Task: estimate the ML-r2SCAN result for W5CdB18 (R3c).
Answer: Im(ε) at 633 nm 14.0

Task: estimate the ML-r2SCAN result for MgMnAl₉SiRh₅ (#111).
Answer: absolute spin polarisation at the Fermi level 0.6 %

Task: estimate the ML-r2SCAN result for Ba₃Pd₂ (#148).
Answer: reflectance (λ = 550 nm) 41.0 %

Q: What does ML-r2SCAN+rVV10 give for FrBaTaS4 (P21/m)?
A: The vibrational free energy F_vib at T = 600 K is -194 meV/atom.

Q: What does ML-r2SCAN+rVV10 give for NbGe₅Bi₅P₅ (#129)?
A: The atomisation energy per atom is 3.54 eV per atom.

Q: What does ML-r2SCAN give for RhPdAl₂ (#225)?
A: The ε1 at 633 nm is -5.1.

Task: estimate the ML-r2SCAN+rVV10 result for BaLaSn₄ (#65).
Answer: ωp,max 3.97 eV

Task: estimate the ML-r2SCAN+rVV10 result for amorphous zinc tantalum magnesium indium oxide (Ta/(Zn+Ta+Mg+In) = 0.29, Mg/(Zn+Ta+Mg+In) = 0.1, In/(Zn+Ta+Mg+In) = 0.08) (remark: a learned potential made the glass).
Answer: bond length (mean) 2.006 angstrom

Q: What does ML-r2SCAN+SOC give for Rb₄GeCl₆ (#167)?
A: The conduction-band spin splitting is 0.0 meV.

Task: estimate the ML-r2SCAN result for Sc2GaAg12Hg (Pm).
Answer: imaginary part of the interband dielectric function at 2 eV 16.1

Task: estimate the ML-r2SCAN result for NiYO2 (R-3m).
Answer: elastic constant C11 190 GPa

Q: What does ML-r2SCAN give for LaGeNi₂Si₂ (#189)?
A: The theoretical density is 6.55 g/cc.

Task: estimate the ML-r2SCAN result for RhPdGe (#189).
Answer: vibrational free energy F_vib at T = 200 K 2.6 meV/atom

Q: What does ML-r2SCAN+rVV10 give for Y3SiN (Pnma)?
A: The vF,rms is 2.81 ×10⁵ m/s.

Q: What does ML-r2SCAN+rVV10 give for ordered SnTe₀.₅S₁.₅ (#31)?
A: The E_coh with spin-orbit coupling is 3.37 eV per atom.

Q: What does ML-r2SCAN give for Ce₂Ir₃CuSi₄ (#115)?
A: The T_lum (film thickness 10 nm) is 35.1 %.

Task: estimate the ML-HSE06+D3 result for AgHf₁₇S₃₆ (#164).
Answer: average volume per atom 21.8 Å3/atom

Task: estimate the ML-r2SCAN+rVV10 result for Hf₄Os₃RuBr₂₄ (#99).
Answer: hole effective mass in the ab plane 8.7 m₀

Q: What does ML-r2SCAN give for La₃Al₈ZnGe₁₀Pt₄ (#35)?
A: The density of states at the Fermi level is 0.229 per eV per atom.

Task: estimate the ML-r2SCAN with HSE06's shift result for amorphous zirconium lanthanum yttrium silicon oxide (La/(Zr+La+Y+Si) = 0.32, Y/(Zr+La+Y+Si) = 0.12, Si/(Zr+La+Y+Si) = 0.07) (remark: a learned potential made the glass; this method failed a lab check).
Answer: n(633 nm) 2.072

Task: estimate the ML-r2SCAN+rVV10 result for Sr₁₆Hf₃Sc₃Te₂As₁₃P₃ (#129).
Answer: magnetic moment 0.001 μB per atom

Task: estimate the ML-r2SCAN result for ScPt₃ (#221).
Answer: average interband contribution to Im(ε) in the 800–2500 nm range 19.7

Task: estimate the ML-r2SCAN result for AgCuVO₄ (#14).
Answer: elastic constant C66 28.4 GPa

Q: What does ML-r2SCAN give for K₂H₆TeO₆Cl₂ (#14)?
A: The maximum phonon frequency is 3611 cm⁻¹.